These calculated values have been blurred a little, so none is exact.

If approximate dielectric-dependent hybrid with spin–orbit coupling is used for β-Al0.5In0.25Ga1.25O3/β-Al0.25Ga1.75O3 on β-Ga2O3(010), the resulting CBO (β-Al<sub>0.25</sub>Ga<sub>1.75</sub>O<sub>3</sub> relative to β-Al<sub>0.5</sub>In<sub>0.25</sub>Ga<sub>1.25</sub>O<sub>3</sub>) is about 0.18 eV.
Here the (4-/3-) CTL below the CBM for Cd on Ga's site next to a vacancy of Ga in wurtzite GaN (P63mc) (remark: Cd_Ga–v_Ga(-4) may not be converged; Cd_Ga–v_Ga can rearrange into a lower defect) is given by approximate HSE06 as -0.4 eV.
For the LaGaO<sub>3</sub>–BaTiO<sub>3</sub> heterointerface, (001) orientation, at the in-plane lattice constant of BaTiO<sub>3</sub> (remark: this method failed a lab check: barrier for electrons), the CBO (BaTiO<sub>3</sub> relative to LaGaO<sub>3</sub>) at the approximate dielectric-dependent hybrid with spin–orbit coupling level of theory is about -1.85 eV.
Approximate HSE06 with spin–orbit coupling VBO (AlAs relative to Al<sub>0.125</sub>Ga<sub>0.875</sub>As) for the AlAs–Ga<sub>0.875</sub>Al<sub>0.125</sub>As heterointerface, (001) orientation, at the in-plane lattice constant of Al<sub>0.125</sub>Ga<sub>0.875</sub>As: about -0.50 eV.
In this work, the (2-/0) CTL below the CBM for an yttrium substitutional on zirconium neighboring an yttrium substitutional on zirconium in HfZrO<sub>4</sub> (HZO) (Pc, ordered mixed crystal) at the approximate HSE06 level is about 4.36 eV.
In approximate r2SCAN, the migration barrier in the (0 0 1) plane associated with beryllium hopping between interstitial positions in wurtzite gallium nitride (q=+2) is 0.4 eV.
The (0/+) CTL below the CBM that approximate HSE06 assigns to S on C's site next to Si on C's site in 4H-SiC (P63mc) is 0.5 eV.
